Surrogate-model predictions

formula; symmetry; case; functional; remark; result
monoclinic HfO2; P21/c; Fe on Hf's site next to a vacancy of O; estimated DFT-HSE06; shallow levels aren't counted; transition level above valence band (+3/+2) 0.12 eV
4H-SiC; P63mc; Ti on Si's site next to interstitial Li; ML-estimated DFT-HSE06; shallow levels aren't counted; transition level below conduction band (+1/0) 0.78 eV